Machine-learning estimates, not calculations

2H-WSe2, sodium–indium complex (Na_W–In_W) by ML-estimated hybrid DFT (HSE06) => Eb for EF = Ev + Eg/2 (energy released on pairing) 0.43 eV
diamond cubic Si (space group Fd-3m), Re on Si's site next to interstitial vanadium (V, which isn't a vacancy) by estimated hybrid DFT (HSE06) => Eb for Re_Si^{1+} + vanadium_i^{1+} ⇌ (Re_Si–vanadium_i)^{2+} (energy released on pairing) 0.49 eV
C (space group Fd-3m, No. 227), cobalt–palladium complex (Co_i–Pd_C) by surrogate hybrid DFT (HSE06) => Eb for Pd_C^{1-} + Co_i^{1+} ⇌ (Pd_C–Co_i)^{0} (energy released on pairing) 2.77 eV
monoclinic ZrO2, tungsten–iron complex (W_Zr–Fe_Zr) by ML-hybrid DFT (HSE06) => Eb for Fe_Zr^{2-} + W_Zr^{1+} ⇌ (Fe_Zr–W_Zr)^{1-} (energy released on pairing) 0.59 eV
Ge, silicon–chlorine complex (Si_Ge–Cl_Ge) by ML-estimated hybrid DFT (HSE06) => Eb for Cl_Ge^{0} + Si_Ge^{0} ⇌ (Cl_Ge–Si_Ge)^{0} (energy released on pairing) 0.27 eV
zinc-blende GaAs (space group F-43m), Ag on Ga's site next to Sb on Ga's site by ML-estimated hybrid DFT (HSE06) => Eb for neutral pair from neutral constituents (energy released on pairing) 2.98 eV
CaF2 (space group Fm-3m, No. 225), silicon–silicon complex (Si_Ca–Si_Ca) by surrogate hybrid DFT (HSE06) => Eb for Si_Ca^{2+} + Si_Ca^{2+} ⇌ (Si_Ca–Si_Ca)^{4+} (energy released on pairing) -0.22 eV
β-Ga2O3 (space group C2/m), B on Ga's site next to P on O's site by ML-predicted hybrid DFT (HSE06) => Eb for B_Ga^{0} + P_O^{0} ⇌ (B_Ga–P_O)^{0} (energy released on pairing) 0.91 eV
α-Al2O3 (space group R-3c, No. 167), copper–vacancy complex (Cu_i–V_O) by surrogate hybrid DFT (HSE06) => Eb for V_O^{1+} + Cu_i^{1+} ⇌ (V_O–Cu_i)^{2+} (energy released on pairing) 0.89 eV
monoclinic HfO2 (space group P21/c, No. 14), vanadium interstitial defect paired with a hydrogen interstitial defect by ML-hybrid DFT (HSE06) => Eb for H_i^{1+} + vanadium_i^{2+} ⇌ (H_i–vanadium_i)^{3+} (energy released on pairing) -0.34 eV
AlN, nickel–cadmium complex (Ni_i–Cd_Al) by estimated hybrid DFT (HSE06) => Eb for neutral pair from neutral constituents (energy released on pairing) 2.62 eV
rutile SnO2 (space group P42/mnm, No. 136), copper–sulfur complex (Cu_i–S_O) by ML-hybrid DFT (HSE06) => Eb for neutral pair from neutral constituents (energy released on pairing) 0.47 eV
anatase TiO2, vacancy–scandium complex (V_O–Sc_Ti) by ML-estimated hybrid DFT (HSE06) => Eb for neutral pair from neutral constituents (energy released on pairing) 2.94 eV
h-BN (space group P63/mmc), W on B's site next to interstitial Na by ML-predicted hybrid DFT (HSE06) => Eb for p-type limit, EF = Ev (energy released on pairing) -1.77 eV
cubic Y2O3 (space group Ia-3), Sc on Y's site next to Zn on Y's site by ML-hybrid DFT (HSE06) => Eb for neutral pair from neutral constituents (energy released on pairing) 0.26 eV
InP, sodium–nitrogen complex (Na_i–N_P) by ML-predicted hybrid DFT (HSE06) => Eb for neutral pair from neutral constituents (energy released on pairing) -0.01 eV